Rough figures, taken from calculations and perturbed at random

Task: estimate the approximate HSE06 result for As on N's site next to interstitial N in wurtzite GaN (P63mc) (remark: As_N–N_i(+3) has rearranged away from the named sites).
Answer: binding energy (positive if they attract) (As_N(+1) + N_i(+2) → As_N–N_i(+3)) 1.74 eV

Task: estimate the approximate HSE06 result for the Cl–Ti complex (Cl_C–Ti_Si) in 4H-SiC.
Answer: transition level above valence band (+2/+1) 2.21 eV